Estimates for ideal, clean interfaces

[ML-estimated r2SCAN+rVV10] ZrRu(100) [Pm-3m] on a BaGeF6(10-10) [R-3m] substrate (remark: this method failed a lab check: work of separation): work of separation = 2.77 J m⁻²
[ML-estimated r2SCAN+rVV10] P6/mmm ThNi2(10-10) on P213 CoSi(100): work of separation = 3.85 J m⁻²
[ML-estimated r2SCAN+rVV10] Ti5Si4(101) [P4_12_12] on a Cs2P3(001) [Fmmm] substrate (remark: this method failed a lab check: work of separation): work of separation = 0.45 J m⁻²
[ML-estimated r2SCAN+rVV10] P6222 NbGe2(0001) on F-43m InAs(110) (remark: this method failed a lab check: work of separation): work of separation = 1.32 J m⁻²
[ML-estimated r2SCAN+rVV10] WB(112) [I4_1/amd] on a MnPd(001) [P4/mmm] substrate: work of separation = 4.13 J m⁻²
[ML-estimated r2SCAN+rVV10] Cmcm ZrSi2(021) on I4/mcm TlInTe2(100) (remark: this method failed a lab check: work of separation): work of separation = 0.69 J m⁻²
[ML-estimated r2SCAN+rVV10] TiAl(101)–Li2CO3(001) interface (remark: this method failed a lab check: a work of adhesion's change between two substrates): work of separation = 0.67 J m⁻²
[ML-estimated r2SCAN+rVV10] ScAl3(111) [Pm-3m] on a Sb2Te3(0001) [R-3m] substrate (remark: this method failed a lab check: work of separation): work of separation = 0.78 J m⁻²